Within ML-r2SCAN+rVV10, Sr3La3Cd2NO in P-6m2 is found to have a shear elastic modulus of 21.4 GPa.
amorphous W65Nb35 was studied in ML-DFT-r2SCAN (remark: a learned potential made the glass), where its formation energy equals 0.33 eV per atom.
Within ML-r2SCAN+rVV10, Ga4AgH42C18N5 in P-1 (remark: without LO-TO splitting) is found to have a maximum zone-center phonon frequency (no LO-TO splitting) of 3328 1/cm.
Dilute-limit Si incorporation in germanium in P6_3/mmc was studied in ML-DFT-r2SCAN, where its enthalpy of dissolution of the solute from its elemental form equals 0.30 eV.